Output of a DFT surrogate for materials that may not exist.

orthorhombic antiperovskite Sr₃SiO, Al_Si by ML-HSE06 (remark: further charges may be stable) → transition level above valence band (0/-1) 0.29 eV